Surrogate-model predictions

* 4H-SiC [P63mc], nearest-neighbor pair of a missing Si atom and a Si atom occupying a C site: ML-HSE06 pair binding energy for a Fermi level at mid-gap 2.44 eV
* ZB GaAs, Be_Ga-Sr_Ga complex: ML-HSE06 energy gain upon Be_Ga(-1) + Sr_Ga(0) → Be_Ga–Sr_Ga(-1) 0.37 eV
* zinc-blende ZnSe, S_Se-V_Zn complex: surrogate HSE06 E_B (neutral) 0.35 eV
* diamond cubic Si [Fd-3m], B replacing a Si atom paired with interstitial Cl: estimated HSE06 binding energy (positive if they attract) (Fermi level at the valence band's top) 0.77 eV
* zinc-blende AlAs [F-43m], Te-on-As substitution and the P_Al substitutional defect on neighbouring sites: estimated HSE06 binding energy of the complex formed via P_Al(+2) + Te_As(+1) → P_Al–Te_As(+3) -1.06 eV
* c-In2O3, Si on O's site next to Zn on In's site: estimated HSE06 binding energy (positive if they attract) (Si_O(+6) + Zn_In(-1) → Si_O–Zn_In(+5)) 3.95 eV
* polar orthorhombic HfO2 [Pca21], complex of C at an interstitial site and the Na_Hf substitutional defect at nearest-neighbour separation: estimated HSE06 binding energy (positive if they attract) (between neutral defects) 7.4 eV
* InGaZnO4 [P2/m], substitutional Sn on the In sublattice beside a Ba_Zn substitution, an ordered alloy: estimated HSE06 equilibrium binding energy at the valence band's top -0.28 eV